ML-r2SCAN predicts that Mg₈Cd₇ZnO₁₆ [P1̄] has a mean electron effective mass of 0.276 electron masses.
ML-r2SCAN+U predicts that RaY₂NiO₅ [Immm] has a shear modulus of 75 GPa.
ML-r2SCAN predicts that LiScO₂ [P3₁21] has a static dielectric constant of 11.5.
ML-r2SCAN predicts that Hf₀.₄₅La₀.₂₃Ti₀.₁₈Al₀.₁₄Ox glass (remark: a learned potential made the glass) has a static dielectric constant of 20.3.
ML-r2SCAN+rVV10 gives a (0001) slab of MgAg₃Sn [P3̄c1] a work function of 4.49 eV.
ML-r2SCAN predicts that the neutral Ba vacancy (V_Ba) in BaCa₃C₄O₁₂ [I4mm] (μ_Ba at the Ba-rich limit) has a formation energy of 10.46 eV.
an ML model of a learned potential predicts that Se₀.₅₆Si₀.₄₄ glass has a density of 3.11 g/cm³.
ML-r2SCAN+rVV10 gives amorphous Ti72Y17Mo11 oxide (remark: a learned potential made the glass) a formation energy of -3.30 eV/atom.